Estimates, from a fitted model

Columns: ML-estimated transverse sound velocity [km/s]; ML-estimated formation enthalpy [eV/atom]; ML-estimated volume modulus [gigapascals]
Na0.93Ca0.032Al0.968Mg0.07Si2O6, 5.1, -3.17, 140
ZnMg2P2, 3.58, -0.69, 64
Re0.99Ir0.01, 2.90, -0.06, 370
HfNiSb, 2.31, -0.67, 130
NaNi2Se2, 1.91, -0.56, 48
Mg2GeH2O5, 3.58, -2.22, 68
O3N4, 1.60, 0.24, 9
Mg5Rh3, 2.73, -0.42, 90
Al2Zn2GeH4O9, 3.30, -2.07, 90
ZrYMo, 2.11, -0.06, 90
Ti5Sn2C3, 4.19, -0.83, 170
Cr4SiSe3, 2.56, -0.47, 63
PGaSb, 2.63, -0.21, 59
Ir0.98Ru0.02, 3.21, 0.02, 350
SrCu0.8Ag0.2Sb, 2.45, -0.74, 51
Li0.8Dy0.2, 1.78, 0.03, 16
Ti2CuAs2O10, 3.25, -2.10, 90
Cu2.93Ag0.07SbTe4, 1.78, -0.12, 51
Ag2Se0.95Te0.05, 1.23, -0.13, 63
Sr2AsN3, 3.04, -0.79, 90
DyAgS2, 1.96, -1.52, 63
Ba0.26K0.74Fe2As2, 2.33, -0.43, 50
ZnH2, 2.26, 0.04, 23
Sn2GeC, 2.88, 0.28, 90